Estimates for ideal, clean interfaces

With ML-r²SCAN+rVV10, we obtain for ZrB12(111) [Fm-3m] with a LaNi2(111) [Fd-3m] overlayer a W_sep of 4.5 J/m^2.
With ML-r²SCAN+rVV10, we obtain for TmIn3(110) [Pm-3m] with a HoS(100) [Fm-3m] overlayer a W_sep of 1.3 J/m^2.
Calculations on Sm(0001) [P63/mmc] with a Ti2AlC(0001) [P63/mmc] overlayer with ML-r²SCAN+rVV10 yield a W_sep of 2.9 J/m^2.
Calculations on GaN(10-10) [P63mc] with a TlAlF4(001) [P4/mmm] overlayer with ML-r²SCAN+rVV10 yield a W_sep of 0.5 J/m^2.
Calculations on BN(100) [F-43m] with a BeTe(100) [F-43m] overlayer with ML-r²SCAN+rVV10 yield a W_sep of 1.8 J/m^2.
Calculations on AgI(110) [F-43m] with a TiIr3(100) [Pm-3m] overlayer with ML-r²SCAN+rVV10 (remark: this method failed a lab check: work of separation) yield a W_sep of 1.8 J/m^2.
Calculations on LiC(101) [Immm] with a ScAl3(110) [Pm-3m] overlayer with ML-r²SCAN+rVV10 (remark: this method failed a lab check: work of separation) yield a W_sep of 0.9 J/m^2.
Calculations on CoAl(110) on a NiSi(210) substrate with ML-r²SCAN+rVV10 (remark: this method has passed no lab check, and failed one on pairs that react) yield a W_sep of 3.5 J/m^2.
Calculations on TbNiSb(100) [F-43m] with a TiB2(0001) [P6/mmm] overlayer with ML-r²SCAN+rVV10 (remark: this method failed a lab check: work of separation) yield a W_sep of 3.3 J/m^2.
With ML-r²SCAN+rVV10, we obtain for Pd(001) on an YAlO3(010) substrate (remark: this method failed a lab check: a work of adhesion's change between two substrates) a W_sep of 2.1 J/m^2.
With ML-r²SCAN+rVV10, we obtain for LaSF(101) [P4/nmm] with a PtIn2(111) [Fm-3m] overlayer (remark: this method failed a lab check: work of separation) a W_sep of 0.7 J/m^2.
With ML-r²SCAN+rVV10, we obtain for PbTi3O7(001) [P21/m] with a KErS2(0001) [R-3m] overlayer a W_sep of 0.8 J/m^2.
With ML-r²SCAN+rVV10, we obtain for RbDyO2(0001) [R-3m] with a Ca2Pt3O8(0001) [R-3m] overlayer a W_sep of 1 J/m^2.
With ML-r²SCAN+rVV10, we obtain for Fd-3m LiZn(100) on Fm-3m SrF2(111) (remark: this method failed a lab check: work of separation) a W_sep of 0.5 J/m^2.
With ML-r²SCAN+rVV10, we obtain for LaOF(100) [P4/nmm] with a NaInSe2(11-20) [R-3m] overlayer a W_sep of 1 J/m^2.
Calculations on ThSe2(001) [Pnma] with an AlB2(0001) [P6/mmm] overlayer with ML-r²SCAN+rVV10 (remark: this method failed a lab check: work of separation) yield a W_sep of 1 J/m^2.
With ML-r²SCAN+rVV10, we obtain for Fe3Al(100) [Fm-3m] with a ThRh3(111) [Pm-3m] overlayer a W_sep of 3.8 J/m^2.
Calculations on Zr3Si(100) [P42/n] with an AuSn(10-10) [P63/mmc] overlayer with ML-r²SCAN+rVV10 yield a W_sep of 2.9 J/m^2.
Calculations on WSe2(0001) [P63/mmc] with a Zr3O(11-23) [R-3c] overlayer with ML-r²SCAN+rVV10 (remark: this method failed a lab check: work of separation) yield a W_sep of 1.2 J/m^2.
With ML-r²SCAN+rVV10, we obtain for PtSb(10-10) [P63/mmc] with a CuAu3(110) [Pm-3m] overlayer a W_sep of 2.1 J/m^2.
Calculations on ThGe(100) [Fm-3m] with a TiGa3(001) [I4/mmm] overlayer with ML-r²SCAN+rVV10 yield a W_sep of 2.2 J/m^2.
Calculations on Cd2GeAs4(001) [Pnma] with a HoTl(110) [Pm-3m] overlayer with ML-r²SCAN+rVV10 (remark: this method failed a lab check: work of separation) yield a W_sep of 1.5 J/m^2.
Calculations on Pm-3m ScPt3(111) on Fd-3m ZrW2(111) with ML-r²SCAN+rVV10 yield a W_sep of 5.2 J/m^2.
With ML-r²SCAN+rVV10, we obtain for Ar(100) [Fm-3m] with a LiCl(100) [Fm-3m] overlayer a W_sep of 0.1 J/m^2.
With ML-r²SCAN+rVV10, we obtain for P4/nmm SrHCl(001) on Pm-3m KNiF3(100) a W_sep of 0.6 J/m^2.
With ML-r²SCAN+rVV10, we obtain for Tl(0001) on an IrSi(011) substrate (remark: this method has passed no lab check, and failed one on pairs that react) a W_sep of 1.5 J/m^2.
Calculations on P63/mmc TiSe(10-10) on P-3m1 Sm2O2Se(01-11) with ML-r²SCAN+rVV10 (remark: this method failed a lab check: work of separation) yield a W_sep of 0.7 J/m^2.
Calculations on HfN(100) [Fm-3m] with a Ti2O3(11-20) [R-3c] overlayer with ML-r²SCAN+rVV10 yield a W_sep of 1.8 J/m^2.
Calculations on IrSi(011) [Pnma] with a Ru2B3(10-12) [P63/mmc] overlayer with ML-r²SCAN+rVV10 yield a W_sep of 3.6 J/m^2.
Calculations on Pt(100) [Fm-3m] with a NbB(111) [Cmcm] overlayer with ML-r²SCAN+rVV10 yield a W_sep of 5.6 J/m^2.
Calculations on KLaO2(10-14) [R-3m] with a TiSi2(010) [Cmcm] overlayer with ML-r²SCAN+rVV10 (remark: this method failed a lab check: work of separation) yield a W_sep of 1 J/m^2.
With ML-r²SCAN+rVV10, we obtain for Ni2Si(101) [Pnma] with a Ti3B4(001) [Immm] overlayer a W_sep of 4 J/m^2.